Surrogate-model predictions for known or invented materials (not simulated directly)

With ML-DFT-r2SCAN, we obtain for the interface between Be3Rh and a-Al2O3 (remark: a learned potential made the glass) an unrelaxed work of separation of 2.96 J/m^2. With ML-DFT-r2SCAN, we obtain for the interface between Ru3Pd and a-SiO2 (remark: a learned potential made the glass) an unrelaxed work of separation of 0.58 J/m^2.